These calculated values have been blurred a little, so none is exact

1. monoclinic ZrO2, Cl substituting for O and Ca on the Zr sublattice on neighbouring sites: approximate HSE06 binding energy (positive if they attract) (Ca_Zr(-2) + Cl_O(0) → Ca_Zr–Cl_O(-2)) 0.93 eV
2. silicon, tin in place of one silicon atom next to an extra, interstitial hydrogen atom: approximate HSE06 association energy for Sn_Si(0) + H_i(+1) → Sn_Si–H_i(+1) -0.24 eV
3. monoclinic HfO2, Ba_Hf-Mg_Hf pair: approximate HSE06 (remark: the host may rearrange around Ba_Hf–Mg_Hf(0); the host may rearrange around Ba_Hf(0)) neutral complex dissociation energy 1.75 eV
4. rutile SnO2 (P42/mnm), Ga on Sn's site next to In on Sn's site: approximate HSE06 (remark: the host may rearrange around Ga_Sn–In_Sn(0)) pair binding energy (Ga_Sn(0) + In_Sn(0) → Ga_Sn–In_Sn(0)) 1.01 eV
5. cubic BN, Mg_B-Mg_B complex: approximate HSE06 fixed-charge binding energy (q = -1) 0.35 eV
6. SiC (P63mc), interstitial Sb diffusion, 4H, charge +3: approximate HSE06 migration enthalpy (within the (0 0 1) plane) 3.94 eV
7. α-Al2O3 (R-3c), single Ga atom replacing Al next to a single Cl atom replacing O: approximate HSE06 (remark: the host may rearrange around Cl_O(-1); some electrons of Ga_Al(-2) may be the host's own) binding energy for E_F pinned at the conduction band's bottom 1.46 eV
8. wurtzite AlN (P63mc), nearest-neighbour pair of Y substituting for Al and C on the N sublattice: approximate HSE06 binding energy (positive if they attract) (C_N(+3) + Y_Al(0) → C_N–Y_Al(+3)) 1.58 eV
9. Y2O3, mobile interstitial In with charge +3, bixbyite: approximate r2SCAN migration barrier (in all three dimensions) 1.67 eV
10. wurtzite GaN, one P atom in place of a host N atom and a single Mg atom replacing Ga side by side: approximate HSE06 (remark: Mg_Ga–P_N can rearrange into a lower defect) (0/-1) level measured from the valence band maximum 1.08 eV
11. β-Ga2O3 (C2/m), substitutional Ti on the Ga site as a nearest neighbour of one Ge atom in place of a host Ga atom: approximate HSE06 binding energy (positive if they attract) (between neutral defects) -0.04 eV
12. SrTiO3, interstitial Au atom, q = +3, tetragonal: approximate r2SCAN (remark: r2SCAN's barrier changed by -0.31 eV from the smaller supercell to the larger, so it may not be converged in the cell's size) migration barrier (in all three dimensions) 3.08 eV
13. α-quartz SiO2 (P3221), nitrogen in place of one oxygen atom paired with a H_i interstitial: approximate HSE06 stabilization energy of the pair in N_O(0) + H_i(+1) → N_O–H_i(+1) 1 eV
14. bixbyite In2O3, Zr atom occupying an In site beside Mo at an In site: approximate HSE06 binding energy associated with Mo_In(+3) + Zr_In(+1) → Mo_In–Zr_In(+4) -0.97 eV
15. zinc-blende InP (F-43m), P on In's site next to Si on In's site: approximate HSE06 thermodynamic +2/+1 level above the valence band 0.37 eV
16. Y3Al5O12 (Ia-3d), vanadium migration by the interstitial mechanism, garnet, charge +2, unpaired electrons: 3: approximate HSE three-dimensional migration energy 1.1 eV